Predictions of a model fitted to DFT for known or invented materials (not calculations).

Q: What does ML-r²SCAN give for rhombohedral Hf10Ta3MoN14 (space group R-3m)?
A: The lowest plasmon energy ħω_pl is 10.2 eV.